These calculated values have been blurred a little, so none is exact

- monoclinic hafnium oxide [No. 14], hydrogen-nitrogen pair ($\mathrm{H_{i}}$–$\mathrm{N_{i}}$): approximate hybrid DFT (HSE06) (remark: H_i–N_i(-2) can rearrange into a lower defect; the host may rearrange around H_i–N_i(-2); the host may rearrange around H_i–N_i(-4); H_i–N_i(-4) may not be converged; H_i–N_i can rearrange into a lower defect) transition level ε(4-/2-) measured down from the CBM 0.75 eV
- zincblende gallium arsenide, silicon-silicon pair ($\mathrm{Si_{As}}$–$\mathrm{Si_{Ga}}$): approximate hybrid DFT (HSE06) binding energy E$_b$ (E$_F$ at the VBM, positive means attraction) 0.69 eV
- 3C-silicon carbide, boron-boron pair ($\mathrm{B_{Si}}$–$\mathrm{B_{Si}}$): approximate hybrid DFT (HSE06) binding energy E$_b$ (E$_F$ at midgap, positive means attraction) -0.31 eV
- wurtzite ZnO [P63mc], Mg on Zn's site next to S on O's site: approximate hybrid DFT (HSE06) (remark: the host may rearrange around S_O(+2)) binding energy E$_b$ (($\mathrm{Mg_{Zn}}$-$\mathrm{S_{O}}$)$^{2+}$ from $\mathrm{Mg_{Zn}}^{0}$ + $\mathrm{S_{O}}^{2+}$, positive means attraction) -0.1 eV